Machine-learning estimates:

We ran ML-HSE06 with spin–orbit coupling on an Al0.375Ga0.625As0.3125P0.375Sb0.3125/In0.4375Ga0.5625P0.5Sb0.5 heterostructure, pseudomorphic on AlAs0.1875P0.8125(001) (remark: this method failed a lab check) and found that its hole barrier from the first layer into the second is -0.45 eV.
When an InxAl1−xAs (x = 0.4375)/MgS1−xSex (x = 0.5625) heterostructure, pseudomorphic on InP(001) is calculated with ML-HSE06 with spin–orbit coupling (remark: this method failed a lab check), the hole barrier from the first layer into the second is 1.77 eV.
We ran ML-HSE06 with spin–orbit coupling on a GaAs1−xPx (x = 0.4375)/ZnSe heterostructure, pseudomorphic on In0.625Ga0.375P(110) (remark: this method failed a lab check) and found that its hole barrier from the first layer into the second is 0.83 eV.
When Si0.03125Ge0.96875/In0.25Al0.75P on Si0.5Ge0.5(001) is calculated with ML-HSE06 with spin–orbit coupling (remark: this method failed a lab check), the hole barrier from the first layer into the second is 1.51 eV.
We ran ML-HSE06 with spin–orbit coupling on Al0.125Ga0.875As/In0.1875Ga0.8125As0.3125P0.6875 on Zn0.125Cd0.875Se(001) (remark: this method failed a lab check) and found that its hole barrier from the first layer into the second is 0.12 eV.
When a Si1−xGex (x = 0.78125)/Si1−xGex (x = 0.8125) heterostructure, pseudomorphic on Ge(001) is calculated with ML-HSE06 with spin–orbit coupling (remark: this method failed a lab check), the hole barrier from the first layer into the second is -0.02 eV.
When an InxAl1−xAs (x = 0.25)/AlxGa1−xP (x = 0.625) heterostructure, pseudomorphic on Hg0.3125Mg0.6875S(110) is calculated with ML-HSE06 with spin–orbit coupling (remark: this method failed a lab check), the hole barrier from the first layer into the second is 0.28 eV.
When an InxGa1−xAs (x = 0.3125)/GaAs1−xPx (x = 0.5625) heterostructure, pseudomorphic on GaAs(001) is calculated with ML-HSE06 with spin–orbit coupling (remark: this method failed a lab check), the hole barrier from the first layer into the second is 0.29 eV.
We ran ML-HSE06 with spin–orbit coupling on an InxGa1−xP (x = 0.25)/In0.1875Ga0.8125As0.625P0.375 heterostructure, pseudomorphic on AlP(110) (remark: this method failed a lab check) and found that its hole barrier from the first layer into the second is -0.47 eV.
We ran ML-HSE06 with spin–orbit coupling on a ZnTe/MgSe1−xTex (x = 0.1875) heterostructure, pseudomorphic on GaAs(001) (remark: this method failed a lab check) and found that its hole barrier from the first layer into the second is 1.41 eV.
When a GaAs/InxGa1−xSb (x = 0.0625) heterostructure, pseudomorphic on GaAs(001) is calculated with ML-HSE06 with spin–orbit coupling (remark: this method failed a lab check), the hole barrier from the first layer into the second is -1.17 eV.
We ran ML-HSE06 with spin–orbit coupling on an Al0.125Ga0.875As0.8125P0.1875/ZnS1−xTex (x = 0.5) heterostructure, pseudomorphic on InP(001) (remark: this method failed a lab check) and found that its hole barrier from the first layer into the second is 0.47 eV.
We ran ML-HSE06 with spin–orbit coupling on a GaAs1−xSbx (x = 0.5)/In0.5625Al0.4375As0.75P0.25 heterostructure, pseudomorphic on In0.5Ga0.5As(001) (remark: this method failed a lab check) and found that its hole barrier from the first layer into the second is 0.72 eV.
We ran ML-HSE06 with spin–orbit coupling on an InxAl1−xP (x = 0.9375)/InxGa1−xP (x = 0.9375) heterostructure, pseudomorphic on InAs0.375P0.625(001) (remark: this method failed a lab check) and found that its hole barrier from the first layer into the second is -0.04 eV.
When a GaAs/In0.125Ga0.875As0.9375P0.0625 heterostructure, pseudomorphic on GaAs(001) is calculated with ML-HSE06 with spin–orbit coupling (remark: this method failed a lab check), the hole barrier from the first layer into the second is -0.03 eV.
We ran ML-HSE06 with spin–orbit coupling on an AlSb/InxAl1−xAs (x = 0.5) heterostructure, pseudomorphic on GaSb(001) (remark: this method failed a lab check) and found that its hole barrier from the first layer into the second is 0.32 eV.
When an Al0.375Ga0.625P0.5Sb0.5/GaAs1−xSbx (x = 0.9375) heterostructure, pseudomorphic on InP(001) is calculated with ML-HSE06 with spin–orbit coupling (remark: this method failed a lab check), the hole barrier from the first layer into the second is -0.67 eV.
We ran ML-HSE06 with spin–orbit coupling on an In0.75Ga0.25As0.5P0.5/In0.9375Ga0.0625As0.6875P0.3125 heterostructure, pseudomorphic on InP(001) (remark: this method failed a lab check) and found that its hole barrier from the first layer into the second is -0.16 eV.
We ran ML-HSE06 with spin–orbit coupling on an InxGa1−xP (x = 0.875)/InxGa1−xP (x = 0.6875) heterostructure, pseudomorphic on Al0.5Ga0.5P(001) (remark: this method failed a lab check) and found that its hole barrier from the first layer into the second is 0.06 eV.
When an In0.4375Ga0.5625As0.75P0.25/ZnS1−xSex (x = 0.8125) heterostructure, pseudomorphic on InP(001) is calculated with ML-HSE06 with spin–orbit coupling (remark: this method failed a lab check), the hole barrier from the first layer into the second is 0.69 eV.
When an In0.0625Al0.9375As0.5625Sb0.4375/Al0.5Ga0.5As0.75Sb0.25 heterostructure, pseudomorphic on InP(001) is calculated with ML-HSE06 with spin–orbit coupling (remark: this method failed a lab check), the hole barrier from the first layer into the second is -0.12 eV.
When an In0.125Al0.0625Ga0.8125As/In0.4375Ga0.5625As0.25P0.75 heterostructure, pseudomorphic on AlAs(110) is calculated with ML-HSE06 with spin–orbit coupling (remark: this method failed a lab check), the hole barrier from the first layer into the second is 0.32 eV.
When an In0.4375Al0.25Ga0.3125P/HgxMg1−xS (x = 0.0625) heterostructure, pseudomorphic on GaAs(110) is calculated with ML-HSE06 with spin–orbit coupling (remark: this method failed a lab check), the hole barrier from the first layer into the second is 1.73 eV.
We ran ML-HSE06 with spin–orbit coupling on a HgxMg1−xSe (x = 0.375)/AlP1−xSbx (x = 0.4375) heterostructure, pseudomorphic on GaAs(110) (remark: this method failed a lab check) and found that its hole barrier from the first layer into the second is -0.90 eV.
We ran ML-HSE06 with spin–orbit coupling on an In0.6875Ga0.3125As0.75P0.25/InP1−xSbx (x = 0.5625) heterostructure, pseudomorphic on AlAs0.55Sb0.45(001) (remark: this method failed a lab check) and found that its hole barrier from the first layer into the second is -0.68 eV.
We ran ML-HSE06 with spin–orbit coupling on In0.125Ga0.875As/In0.125Al0.6875Ga0.1875As0.625Sb0.375 on InP(001) (remark: this method failed a lab check) and found that its hole barrier from the first layer into the second is 0.10 eV.
When an InxAl1−xAs (x = 0.8125)/InxAl1−xSb (x = 0.3125) heterostructure, pseudomorphic on In0.75Al0.25As(110) is calculated with ML-HSE06 with spin–orbit coupling (remark: this method failed a lab check), the hole barrier from the first layer into the second is -0.72 eV.
We ran ML-HSE06 with spin–orbit coupling on an InxAl1−xP (x = 0.0625)/AlxGa1−xP (x = 0.3125) heterostructure, pseudomorphic on Ge(110) (remark: this method failed a lab check) and found that its hole barrier from the first layer into the second is -0.38 eV.
We ran ML-HSE06 with spin–orbit coupling on a GaP/In0.1875Al0.0625Ga0.75Sb heterostructure, pseudomorphic on In0.125Ga0.875As(110) (remark: this method failed a lab check) and found that its hole barrier from the first layer into the second is -1.40 eV.
When Zn0.625Mg0.375Se0.3125Te0.6875/In0.125Al0.5Ga0.375Sb on GaSb(110) is calculated with ML-HSE06 with spin–orbit coupling (remark: this method failed a lab check), the hole barrier from the first layer into the second is -1.15 eV.
When a Si0.25Ge0.71875Sn0.03125/Ge heterostructure, pseudomorphic on Ge(001) is calculated with ML-HSE06 with spin–orbit coupling (remark: this method failed a lab check), the hole barrier from the first layer into the second is -0.14 eV.
When a ZnS1−xTex (x = 0.125)/Si1−xGex (x = 0.875) heterostructure, pseudomorphic on CdS(001) is calculated with ML-HSE06 with spin–orbit coupling (remark: this method failed a lab check), the hole barrier from the first layer into the second is -1.33 eV.